Learned estimates of DFT results for known or invented materials (not calculations).

With ML-r2SCAN+U, we obtain for Gd5Mo2O12 in P1 (temp. 300 K) a coherences' conductivity κC as a percentage of total lattice thermal conductivity of 6.

Calculations on Y2Au2Sn in P4/mbm with ML-r2SCAN yield a calculated density of 10 g/cm^3.